Wherever a method is named below, the value is a machine-learned estimate of what it would give, not a calculation or measurement. Some random noise has been added.

If ML-predicted HSE06 is used for the As-on-O substitution and the Br-on-O substitution on neighbouring sites in rutile GeO2, the resulting pair binding energy (energy of the isolated neutral defects minus that of the neutral pair) is 2.7 eV.
ML-predicted HSE06 puts the pairwise binding energy for Bi at a site normally held by S directly beside the Cr_i defect in ZnS (remark: all defects neutral) at 3.2 eV.
Note that the ML-predicted HSE06 pairwise binding energy for a complex of the P_As substitutional defect and Ru at an interstitial site at nearest-neighbour separation in InGaAs2 (remark: all defects neutral) is 0.47 eV.
ML-predicted HSE06 puts the pair dissociation energy (energy needed to split the neutral pair into isolated neutral defects) for a complex of one Cl atom in place of a host O atom and an empty Ti lattice site at nearest-neighbour separation in anatase TiO2 at about 5.0 eV.
For a single Li interstitial paired with interstitial C at nearest-neighbour distance in polar orthorhombic HfO2, the binding energy (energy released when two neutral defects form a neutral pair) expected from ML-predicted HSE06 is about 2.8 eV.
Method: ML-predicted HSE06; property: pair stabilization energy (energy saved by combining two neutral defects into a neutral complex); structure: a pair of adjacent defects in rhombohedral LaAlO3 comprising a single Au atom replacing La and the Nb-on-La substitution; value: 4.2 eV.
The ML-predicted HSE06 number for the neutral binding energy (referenced to the two isolated neutral defects, positive if pairing is favoured) of a complex of one Co atom in an interstitial position and an extra Sc atom between lattice sites at nearest-neighbour separation in ZnO is 1.0 eV.
The entry for one Cu atom in place of a host Zr atom in the first coordination shell of substitutional C on the O site in Hf0.5Zr0.5O2 in hafnia's polar orthorhombic form, with Hf and Zr in alternate (001) planes records the ML-predicted HSE06 association energy (energy released on pairing, with all species neutral) as 3.5 eV.
Q: What is the ML-predicted HSE06 neutral-pair binding energy (positive when the pair is more stable than its separate neutral parts) for one Cr atom in an interstitial position directly beside Na at a site normally held by Ti in TiO2 (P42/mnm)? A: about 5.4 eV.
Property: defect-pair binding energy (all species neutral, positive for attraction); system: an extra Ag atom between lattice sites with one H atom in an interstitial position as its nearest neighbour in quartz-type GeO2; ML-predicted HSE06 value: 0.9 eV.
System: a vacant O site paired with a single Y atom replacing Ga at nearest-neighbour distance in crystalline InGaZnO4, with Ga and Zn ordered in rows; functional: ML-predicted HSE06; neutral-pair binding energy: 0.4 eV.
Note that the ML-predicted HSE06 neutral binding energy (referenced to the two isolated neutral defects, positive if pairing is favoured) for the Ni_i defect immediately neighbouring one N atom in place of a host O atom in GeO2 (P42/mnm) is about 3.4 eV.
As for Te occupying one Se site and an adsorbed Mo atom on neighbouring sites in monolayer WSe2, the defect binding energy (pair and separate parts all uncharged, positive means bound) with ML-predicted HSE06 comes out at -0.9 eV.
The ML-predicted HSE06 data give the pairing energy (isolated neutral defects minus neutral pair, positive if bound) for one Pd atom in place of a host Al atom and a single C atom replacing O side by side in θ-Al2O3 as 1.4 eV.
Property: pair dissociation energy (energy needed to split the neutral pair into isolated neutral defects); system: one Nb atom adsorbed on the sheet in the first coordination shell of P on the Mo sublattice in monolayer MoTe2; ML-predicted HSE06 value: 3.41 eV.
Property: binding energy (neutral pair relative to its separate neutral parts, positive if bound); system: one Bi atom in place of a host O atom next to the N_i defect in litharge-type SnO; ML-predicted HSE06 value: 0.4 eV.
The ML-predicted HSE06 number for the defect-pair binding energy of the 1NN complex of one Li atom in place of a host In atom with Al at a site normally held by Ga in In0.5Ga0.5As, with In and Ga in alternate (001) planes (the real alloy is mostly random) (remark: all defects neutral) is 0.2 eV.
